| formula | theory | φBn [eV] |
|---|---|---|
| fluorite-structured CdF2(111) covered by Ti(0001) | ML-r2SCAN+rVV10 with HSE06 band edges | 0.2 |